Machine-learning estimates for possibly hypothetical materials (not first-principles results)

| formula | symmetry | theory | interband contribution to ε_2 at 0.75 eV |
|---|---|---|---|
| AgMnY2C | #123 | ML-r2SCAN | 26.2 |